Estimated by a model fitted to DFT

[estimated r2SCAN+rVV10] P41212 Ti5Si4(001) on I4/mcm Zr2Si(001): work of separation = 3.9 J/m^2
[estimated r2SCAN+rVV10] Pm-3m VTc(110) on Fm-3m LiI(100) (remark: this method failed a lab check: work of separation): work of separation = 0.7 J/m^2
[estimated r2SCAN+rVV10] R-3c CaCO3(10-14) on P4/nmm LaCuOSe(101): work of separation = 0.8 J/m^2
[estimated r2SCAN+rVV10] R-3m PdCoO2(01-15) covered by Pnma NiSi(001): work of separation = 3.4 J/m^2
[estimated r2SCAN+rVV10] Pm-3m SrTiO3(110) covered by Pnnm Pd2B(010) (remark: this method failed a lab check: work of separation): work of separation = 1.1 J/m^2
[estimated r2SCAN+rVV10] Pm-3m ThRh3(110) on Fd-3m ZnRh2O4(110) (remark: this method failed a lab check: work of separation): work of separation = 4.2 J/m^2
[estimated r2SCAN+rVV10] Fd-3m ZnGa2O4(100) covered by R-3m KYS2(10-14): work of separation = 1.2 J/m^2
[estimated r2SCAN+rVV10] C2221 Y3TaO7(100) covered by P4/nmm ZrSiS(001) (remark: this method failed a lab check: work of separation): work of separation = 0.6 J/m^2
[estimated r2SCAN+rVV10] Immm Sr2PdO3(001) on P21/m Zn3Mo2O9(001): work of separation = 1.4 J/m^2
[estimated r2SCAN+rVV10] P-3m1 MgCl2(0001) covered by Cmcm BaPdS2(110): work of separation = 0.2 J/m^2
[estimated r2SCAN+rVV10] Fd-3m LaRu2(100) on F-43m GaN(110) (remark: this method failed a lab check: work of separation): work of separation = 2.5 J/m^2
[estimated r2SCAN+rVV10] Pnma LaCrO3(001) covered by Pnma CaTiO3(010): work of separation = 1.4 J/m^2